A fitted model's guesses for materials that may not exist:

ML-r²SCAN run on Zr3Pt2 in P-3m1, no. 164 finished: reflectance (650 nm) = 54.6 %